These calculated values have been blurred a little, so none is exact

ferroelectric orthorhombic HfO2, Sr_Hf-Sr_Hf complex / approximate HSE06 / charge-conserving binding energy for Sr_Hf(-1) + Sr_Hf(0) → Sr_Hf–Sr_Hf(-1) 0.64 eV